Estimates, from a fitted model

Columns: ML-estimated mean atomic volume [Å³]; ML-estimated total thermal conductivity [W/(m K)]; ML-estimated compression modulus [GPa]
GaSbTeS2 = 27, 1.09, 26.0
BiMnSrF = 23, 2.90, 45.2
B2SnF12 = 13.0, 2.46, 14.4
AlNa7Cs2C4O12F4 = 13.7, 1.12, 41.0
KPH2OF6 = 12.7, 0.82, 17.1
SbH4Br6N = 23, 0.66, 11.6
HAl3ClO = 15.5, 3.61, 56
IrNb3Se6 = 19.7, 2.33, 94